# Learned estimates of DFT results for known or invented materials (not first-principles results)

With ML-r²SCAN+U, we obtain for BiMoO$_6$Ti (P$\bar{3}$) (at 300 K) a κ$_L$ (isotopically pure) of 2.44 W/(m K).

With ML-r2SCAN meta-GGA, we obtain for CsGaSe$_3$Zn (Cm) a κ$_L$ (avg., isotopically pure, 300 K, r2SCAN-BTE) of 1.50 W/(m K).

With ML-r2SCAN meta-GGA, we obtain for SrGeTe2 (Pm) a κ$_L$ (avg., isotopically pure, 300 K, r2SCAN-BTE) of 2.32 W/(m K).

Calculations on Ca4Te3S (Pmmm) (at 300 K) with ML-r²SCAN+rVV10 yield a κ$_L$ (isotopically pure) of 5.0 W/(m K).

With ML-r2SCAN meta-GGA, we obtain for CdBiPSe (R3m) a κ$_L$ (avg., isotopically pure, 300 K, r2SCAN-BTE) of 3.3 W/(m K).

With ML-r2SCAN meta-GGA, we obtain for CdSe$_2$ (Pa$\bar{3}$) a κ$_L$ (avg., isotopically pure, 300 K, r2SCAN-BTE) of 1.60 W/(m K).

With ML-r2SCAN meta-GGA, we obtain for GeNb2O6 (R3m) (at 300 K) a κ$_L$ (isotopically pure) of 2.02 W/(m K).

Calculations on Ru2SnSi (P21) (temperature: 300) with ML-r2SCAN meta-GGA yield a κ$_L$ (avg., isotopically pure, 300 K, r2SCAN-BTE) of 6.3 W/(m K).

With ML-r²SCAN+rVV10, we obtain for Cs2HgS2 (I-43d) (at 300 K) a κ$_L$ (isotopically pure) of 0.63 W/(m K).

Calculations on Pd$_3$Se$_8$Ta$_2$ (Pbam) with ML-r²SCAN+rVV10 yield a κ$_L$ (avg., isotopically pure, 300 K, r2SCAN-BTE) of 8.4 W/(m K).

Calculations on O$_8$PdSn$_2$V (Pm) (at 300 K) with ML-r²SCAN+U yield a κ$_L$ (isotopically pure) of 14.0 W/(m K).

With ML-r2SCAN meta-GGA, we obtain for ZrZnHg3S3O13 (C2) (at 300 K) a κ$_L$ (isotopically pure) of 0.75 W/(m K).

Calculations on Cl$_3$Se$_3$Sn$_2$ (Pm) with ML-r²SCAN+rVV10 yield a κ$_L$ (avg., isotopically pure, 300 K, r2SCAN-BTE) of 0.92 W/(m K).

Calculations on C$_2$H$_4$CuN$_8$O$_2$ (P$\bar{1}$) (at 300 K) with ML-r2SCAN meta-GGA yield a κ$_L$ (isotopically pure) of 2.90 W/(m K).

With ML-r²SCAN+U, we obtain for GeIn$_2$MgO$_6$ (R3) (at 300 K) a κ$_L$ (isotopically pure) of 10.4 W/(m K).

Calculations on F$_8$Mg$_2$Sn (C2/m) (at 300 K) with ML-r2SCAN meta-GGA yield a κ$_L$ (isotopically pure) of 5.5 W/(m K).

With ML-r2SCAN meta-GGA, we obtain for As$_2$Ru (Pnnm) (temperature: 300) a κ$_L$ (avg., isotopically pure, 300 K, r2SCAN-BTE) of 37 W/(m K).

Calculations on CrLiTe$_2$ (P$\bar{3}$m1) (at 300 K) with ML-r2SCAN meta-GGA yield a κ$_L$ (isotopically pure) of 4.2 W/(m K).

Calculations on Be$_2$GaKS$_4$ (Pna2$_1$) with ML-r2SCAN meta-GGA yield a κ$_L$ (avg., isotopically pure, 300 K, r2SCAN-BTE) of 2.29 W/(m K).

With ML-r2SCAN meta-GGA, we obtain for AgAuS$_3$Te (C2) a κ$_L$ (avg., isotopically pure, 300 K, r2SCAN-BTE) of 1.06 W/(m K).

Calculations on SrYAg2B2O9 (C2/c) (at 300 K) with ML-r2SCAN meta-GGA yield a κ$_L$ (isotopically pure) of 3.04 W/(m K).

With ML-r²SCAN+rVV10, we obtain for BaCu$_2$S$_4$Sn (Pmn2$_1$) a κ$_L$ (avg., isotopically pure, 300 K, r2SCAN-BTE) of 1.75 W/(m K).

Calculations on AsS$_{12}$SbSc$_{10}$ (P$\bar{1}$) (temperature: 300) with ML-r2SCAN meta-GGA yield a κ$_L$ (avg., isotopically pure, 300 K, r2SCAN-BTE) of 4.2 W/(m K).

Calculations on Ga$_8$In$_4$S$_{21}$Sn$_3$ (Cmm2) with ML-r²SCAN+rVV10 yield a κ$_L$ (avg., isotopically pure, 300 K, r2SCAN-BTE) of 0.81 W/(m K).

With ML-r2SCAN meta-GGA, we obtain for PRhS (Pca2$_1$) (at 300 K) a κ$_L$ (isotopically pure) of 41 W/(m K).

With ML-r²SCAN+U, we obtain for K2NiW2O8 (P-1) (at 300 K) a κ$_L$ (isotopically pure) of 1.75 W/(m K).

With ML-r2SCAN meta-GGA, we obtain for Ag$_2$BeS$_4$Si (I$\bar{4}$) (at 300 K) a κ$_L$ (isotopically pure) of 1.23 W/(m K).

Calculations on Na2ZnGeTe4 (I-4) (at 300 K) with ML-r2SCAN meta-GGA yield a κ$_L$ (isotopically pure) of 0.54 W/(m K).

With ML-r2SCAN meta-GGA, we obtain for Ca$_3$FeO$_4$ (Cm) (at 300 K) a κ$_L$ (isotopically pure) of 7.0 W/(m K).

Calculations on CGe (P$\bar{3}$m1) (at 300 K) with ML-r2SCAN meta-GGA yield a κ$_L$ (isotopically pure) of 173 W/(m K).

Calculations on Cu$_3$Mo$_2$O$_{10}$Rb$_2$ (P$\bar{1}$) (at 300 K) with ML-r2SCAN meta-GGA yield a κ$_L$ (isotopically pure) of 0.97 W/(m K).

With ML-r²SCAN+rVV10, we obtain for Ag$_2$OS$_3$SiZn (C2) (at 300 K) a κ$_L$ (isotopically pure) of 0.68 W/(m K).